Au2SGaSe4 (I-4) | ML-hybrid DFT (HSE06) | predicted bandgap 0.0 eV
AsBi$_{4}$In$_{3}$Pb$_{6}$S$_{18}$ (C2/c) | ML-GW (G₀W₀@HSE06) | predicted bandgap 1.7 eV